Surrogate-model predictions

Compound  Space group  System  Functional  Remark  Result
tetragonal SrTiO3  -  nearest-neighbour pair of a single Mn atom replacing Ti and a single P atom replacing Sr  estimated HSE06  shallow levels aren't counted  transition level above valence band (+2/0) 1.96 eV
α-Al2O3  -  first-neighbour pair formed by the As_Al substitutional defect and substitutional B on the Al site  ML-predicted HSE06  shallow levels aren't counted  (0/-2) level measured from the valence band maximum 5.9 eV
bixbyite In2O3  Ia-3  S_O-F_i pair  surrogate HSE06  shallow levels aren't counted  ε(+5/+3) − E_V 1.01 eV
β-Si3N4  P63/m  rhenium substituting for silicon beside hafnium on the silicon site  surrogate HSE06  shallow levels aren't counted  ε(+2/+1) referenced to the valence band edge 0.91 eV
zircon-type ZrSiO4  -  interstitial H in the first coordination shell of a single Nb atom replacing Zr  estimated HSE06  shallow levels aren't counted  0/-1 thermodynamic level (from VBM) 4.61 eV
C  Fd-3m  S occupying one C site as a nearest neighbour of the Ni interstitial  estimated HSE06  shallow levels aren't counted  transition level above valence band (+1/0) 2.85 eV
ZB InP  -  Ge on the In site paired with substitutional Ti on the In sublattice  estimated HSE06  shallow levels aren't counted  +2/+1 thermodynamic level (from VBM) 0.76 eV
HfZrO4  Pc  As at a site normally held by Hf and Al substituting for Zr side by side, an ordered alloy  ML-HSE06  shallow levels aren't counted  thermodynamic charge transition level (-2/-4) from the valence band 4.9 eV
2H-WSe2  -  Al atom occupying a W site paired with a Lu_W substitution  ML-predicted HSE06  shallow levels aren't counted  (0/-1) level measured from the valence band maximum 0.37 eV
diamond-cubic Ge  Fd-3m  complex of interstitial Fe and interstitial O  ML-HSE06  shallow levels aren't counted  +1/0 charge-state transition energy above the VBM 0.49 eV
rock-salt MgO  -  nearest-neighbor pair of Ni at a Mg site and a C atom occupying an O site  surrogate HSE06  shallow levels aren't counted  +1/0 ionization level above the VBM 2.62 eV
zinc-blende ZnTe  -  Zr_Zn substitution paired with a Ni interstitial  ML-predicted HSE06  shallow levels aren't counted  thermodynamic +2/0 level above the valence band 1.22 eV
diamond cubic Si  -  Hf at a site normally held by Si in the first coordination shell of N at a site normally held by Si  ML-HSE06  shallow levels aren't counted  +1/0 thermodynamic level (from VBM) 0.44 eV
4H-SiC  -  complex of an In_C substitution and a Li atom at an interstitial site  surrogate HSE06  shallow levels aren't counted  E(+2/+1) − E_VBM 0.58 eV
zincite (ZnO)  -  1NN complex of Al substituting for Zn with interstitial Fe  surrogate HSE06  shallow levels aren't counted  transition level above valence band (+3/+2) 0.84 eV
wurtzite BeO  -  C on Be's site next to interstitial H  ML-predicted HSE06  shallow levels aren't counted  -1/-3 ionization level above the VBM 7.79 eV
bulk 2H-MoS2  -  complex of Nb on the Mo sublattice and a vacant Mo site at nearest-neighbour separation  ML-HSE06  shallow levels aren't counted  0/-1 thermodynamic level (from VBM) 0.13 eV
zinc-blende ZnS  F-43m  S on Zn's site next to interstitial Ni  surrogate HSE06  shallow levels aren't counted  transition level above valence band (+2/+1) 0.58 eV
rutile SnO2  P42/mnm  P atom occupying a Sn site next to a Zn_Sn substitution  ML-predicted HSE06  shallow levels aren't counted  +1/0 ionization level above the VBM 0.68 eV
zinc-blende GaAs  -  Ag on Ga's site next to interstitial Co  ML-HSE06  shallow levels aren't counted  transition level for 0/-1 relative to the VBM 0.32 eV
alpha-quartz SiO2  P3221  nearest-neighbour configuration of the Te_O substitutional defect and a single Hf atom replacing Si  surrogate HSE06  shallow levels aren't counted  position of the +4/+3 level above the VBM 0.32 eV
beta-Ga2O3  C2/m  nearest-neighbour configuration of one Fe atom in an interstitial position and the Zn_Ga substitutional defect  ML-estimated HSE06  shallow levels aren't counted  energy of the +2/+1 transition above the valence band top 0.34 eV
wurtzite GaN  -  P-on-N substitution in the first coordination shell of substitutional Te on the N site  estimated HSE06  shallow levels aren't counted  location of ε(+3/+2) above the valence band edge 0.43 eV
sinoite (Si2N2O)  -  As substituting for N paired with substitutional Mn on the Si site at nearest-neighbour distance  ML-estimated HSE06  shallow levels aren't counted  transition level for +1/0 relative to the VBM 1.83 eV